Estimated by a model fitted to DFT

{"formula": "wurtzite ZnO", "sg": "P63mc", "case": "Ni on Zn's site next to Ti on Zn's site", "xc": "ML-HSE06", "remark": "shallow levels aren't counted", "transition level above valence band (+2/+1) [eV]": 2.21}
{"formula": "4H-SiC", "case": "defect pair of substitutional vanadium on the C site and substitutional Ge on the Si site", "xc": "ML-estimated HSE06", "remark": "shallow levels aren't counted", "transition level above valence band (+1/0) [eV]": 1.91}
{"formula": "cubic GaAs", "case": "defect pair of interstitial C and substitutional Te on the As site (C_i–Te_As)", "xc": "ML-HSE06", "remark": "shallow levels aren't counted", "transition level above valence band (0/-1) [eV]": 1.29}
{"formula": "cuprite Cu2O", "case": "defect pair of substitutional N on the O site and substitutional Ga on the O site (N_O–Ga_O)", "xc": "estimated HSE06", "remark": "shallow levels aren't counted", "transition level above valence band (+3/+2) [eV]": 0.12}
{"formula": "HfZrO4", "sg": "Pc", "case": "Cd on Hf's site next to interstitial Zr, an ordered alloy", "xc": "ML-HSE06", "remark": "shallow levels aren't counted", "transition level above valence band (-2/-3) [eV]": 5.23}
{"formula": "zinc-blende InP", "sg": "F-43m", "case": "Ba on In's site next to Be on In's site", "xc": "estimated HSE06", "remark": "shallow levels aren't counted", "transition level above valence band (0/-1) [eV]": 0.49}
{"formula": "baddeleyite-type HfO2", "case": "defect pair of interstitial Cr and substitutional Sn on the Hf site (Cr_i–Sn_Hf)", "xc": "ML-predicted HSE06", "remark": "shallow levels aren't counted", "transition level above valence band (0/-1) [eV]": 4.39}
{"formula": "B1 MgO", "case": "defect pair of substitutional Y on the Mg site and substitutional Te on the O site (Y_Mg–Te_O)", "xc": "ML-estimated HSE06", "remark": "shallow levels aren't counted", "transition level above valence band (+2/+1) [eV]": 1.17}
{"formula": "hexagonal BN", "case": "defect pair of substitutional Y on the B site and a N-on-B antisite (Y_B–N_B)", "xc": "estimated HSE06", "remark": "shallow levels aren't counted", "transition level above valence band (+1/0) [eV]": 2.14}
{"formula": "diamond cubic Si", "case": "defect pair of interstitial K and substitutional Zn (K_i–Zn_Si)", "xc": "ML-predicted HSE06", "remark": "shallow levels aren't counted", "transition level above valence band (0/-1) [eV]": 0.33}
{"formula": "rutile SnO2", "sg": "P4_2/mnm, No. 136", "case": "defect pair of interstitial Cr and substitutional Si on the Sn site (Cr_i–Si_Sn)", "xc": "ML-predicted HSE06", "remark": "shallow levels aren't counted", "transition level above valence band (+2/+1) [eV]": 2.45}
{"formula": "α-Al2O3", "case": "defect pair of substitutional Be on the Al site and substitutional Be on the Al site (Be_Al–Be_Al)", "xc": "ML-predicted HSE06", "remark": "shallow levels aren't counted", "transition level above valence band (+1/0) [eV]": 1}
{"formula": "β-Si3N4", "sg": "P6_3/m, No. 176", "case": "defect pair of interstitial O and substitutional Ta on the Si site (O_i–Ta_Si)", "xc": "ML-estimated HSE06", "remark": "shallow levels aren't counted", "transition level above valence band (-2/-3) [eV]": 5.47}
{"formula": "anatase TiO2", "case": "defect pair of substitutional Re on the Ti site and substitutional Ga on the O site (Re_Ti–Ga_O)", "xc": "ML-predicted HSE06", "remark": "shallow levels aren't counted", "transition level above valence band (+1/0) [eV]": 3.08}
{"formula": "ceria (CeO2)", "sg": "Fm-3m", "case": "W on Ce's site next to a vacancy of Ce", "xc": "estimated HSE06", "remark": "shallow levels aren't counted", "transition level above valence band (+2/+1) [eV]": 0.93}
{"formula": "hafnon (HfSiO4)", "case": "defect pair of substitutional W on the Si site and substitutional Na on the Si site (W_Si–Na_Si)", "xc": "surrogate HSE06", "remark": "shallow levels aren't counted", "transition level above valence band (-2/-3) [eV]": 5.1}
{"formula": "InGaZnO4", "sg": "P2/m", "case": "W on In's site next to Y on Ga's site, an ordered alloy", "xc": "ML-HSE06", "remark": "shallow levels aren't counted", "transition level above valence band (+2/+1) [eV]": 2.62}
{"formula": "monoclinic ZrO2", "sg": "P21/c", "case": "Ga on Zr's site next to a vacancy of Zr", "xc": "surrogate HSE06", "remark": "shallow levels aren't counted", "transition level above valence band (+1/0) [eV]": 0.7}
{"formula": "rutile GeO2", "sg": "P4_2/mnm, No. 136", "case": "defect pair of substitutional Si on the Ge site and substitutional Al on the Ge site (Si_Ge–Al_Ge)", "xc": "ML-predicted HSE06", "remark": "shallow levels aren't counted", "transition level above valence band (0/-1) [eV]": 0.38}
{"formula": "C", "sg": "Fd-3m", "case": "interstitial C next to interstitial Mn", "xc": "ML-estimated HSE06", "remark": "shallow levels aren't counted", "transition level above valence band (+2/+1) [eV]": 0.64}
{"formula": "bixbyite In2O3", "sg": "Ia-3, No. 206", "case": "defect pair of interstitial vanadium and substitutional Sc on the In site", "xc": "ML-predicted HSE06", "remark": "shallow levels aren't counted", "transition level above valence band (+3/+2) [eV]": 2}
{"formula": "tetragonal SrTiO3", "sg": "I4/mcm", "case": "C on Ti's site next to Mg on Ti's site", "xc": "ML-predicted HSE06", "remark": "shallow levels aren't counted", "transition level above valence band (0/-2) [eV]": 0.92}
{"formula": "wurtzite AlN", "sg": "P63mc", "case": "Zn on Al's site next to interstitial Li", "xc": "ML-predicted HSE06", "remark": "shallow levels aren't counted", "transition level above valence band (+1/0) [eV]": 0.29}
{"formula": "2H-MoS2", "case": "defect pair of interstitial H and substitutional Ge on the Mo site (H_i–Ge_Mo)", "xc": "surrogate HSE06", "remark": "shallow levels aren't counted", "transition level above valence band (0/-1) [eV]": 0.09}